Wherever a method is named below, the value is a machine-learned estimate of what it would give, not a calculation or measurement. Some random noise has been added.

Here the defect-pair binding energy (all species neutral, positive for attraction) for the Ca-on-Si substitution immediately neighbouring interstitial Cu in SiGe, ordered as zinc blende (the real alloy is random) is given by surrogate HSE06 as 1.98 eV.
Our surrogate r2SCAN estimate of the interfacial dopant segregation energy for a single Fe interstitial at the interface of TaSi2 (CrSi2 type) on Ge(111) (remark: an idealized interface) is about -3.04 eV.
The interstitial trapping energy (energy before capture minus energy after, neutral charge states throughout) that surrogate HSE06 assigns to the complex formed when an extra Ni atom between lattice sites joins a dopant-vacancy complex of composition SbV in silicon is 3.42 eV.
With exchange and correlation described by surrogate HSE06, the incremental binding energy (separate cluster and interstitial minus the combined complex, all neutral) for the Co interstitial added to the Ga4V complex in Si (Fd-3m) is 2.0 eV.
For a pair of adjacent defects in Si comprising Ge occupying one Si site and Na on the Si sublattice, we find the surrogate HSE06 binding energy (cost of moving the two defects far apart, all species neutral) to be 0.38 eV.
For reference, the surrogate HSE06 sequential binding energy (energy with which the preformed neutral cluster holds one further neutral interstitial) for a complex of one vacancy and two Zn on adjoining lattice sites in germanium after capturing the Ag_i defect is about 3.12 eV.
Q: What is the surrogate r2SCAN segregation energy (energy change on moving the dopant from inside the semiconductor to its most stable interface site) for the ScZn/Si(001) interface with an interstitial Ti atom (remark: an idealized interface)? A: -2.5 eV.
In this work, the pair binding energy (energy of the isolated neutral defects minus that of the neutral pair) for Be at a site normally held by Ge as a nearest neighbour of one Al atom in place of a host Si atom in SiGe (F-43m) at the surrogate HSE06 level is 0.0 eV.
The value we adopt for the surrogate r2SCAN+rVV10 work of separation (relaxed separated slabs minus the joined interface, per unit area, with the impurity on its preferred side) of an overlayer of Rh(001) on spinel-type ZnGa2O4(001) with a sheet density of 1.2e15 Cl atoms per cm² at the buried interface (remark: this method failed a lab check: a work of adhesion's change between two substrates) is 0.64 J/m2.
Surrogate HSE06 puts the binding energy (separated minus paired, all defects neutral) for a complex of an extra C atom between lattice sites and Zn at an interstitial site at nearest-neighbour separation in silicon at 1.77 eV.
